Crystal, Symmetry, System, Method, Electron affinity (EA) [eV]
MgNiCoF6, P-31c, "(10-10) surface, from the bulk band edges", ML-HSE06, 2.36
ordered Al2Te1.5S1.5(041) surface, "C2221, no. 20", from the bulk band edges, ML-HSE06, 3.64
AgV(SeO4)2(10-11) surface, "R-3, no. 148", from the bulk band edges, ML-r2SCAN+U, 5.43
RbSbSe2, P21/c, "(110) surface, from the bulk band edges", ML-r2SCAN+rVV10, 2.92
Sr2AlMoO6, P21/c, "(001) surface, from the bulk band edges", ML-HSE06, 1.95
ZnAl2VO6(15-1) surface, "C2/c, no. 15", from the bulk band edges, ML-r2SCAN+U, 4.98
Y4MnAl4Ni6O19(10-2) surface, "P-1, no. 2", from the bulk band edges, ML-r²SCAN, 2.41
Sr4Ta2O9(0001) surface, "P-3c1, no. 165", from the bulk band edges, ML-HSE06, -1.61
HfTi2O6(021) surface, "Cm, no. 8", from the bulk band edges, ML-HSE06, 3.56
ordered In0.5Ga0.5F3(01-12) surface, "R-3, no. 148", from the bulk band edges, ML-HSE06, 5.81
Zn2GeO4(211) surface, "Pbam, no. 55", from the bulk band edges, ML-r2SCAN+U, 4.48
Sr2CaWO6, P21/c, "(001) surface, from the bulk band edges", ML-r²SCAN, 1.71